Compound & Functional & Remark & Schottky barrier Φ_n [eV] \\
\hline
fcc Co(100)/Y2O3(110) interface & ML-r²SCAN+rVV10 with HSE06 band edges & this method failed a lab check & 1.88 \\
monoclinic MoO2(10-1)/LiRhO2(0001) interface & ML-r²SCAN+rVV10 with HSE06 band edges & this method failed a lab check & 2.30 \\
Cu3Au(110)/SiC2N4(100) interface, lattice match 2 & ML-r²SCAN+rVV10 with HSE06 band edges & this method failed a lab check & 3.43 \\
FeRh(110)/Cu2ZnSiS4(010) interface & ML-r²SCAN+rVV10 with HSE06 band edges & this method failed a lab check & 1.45 \\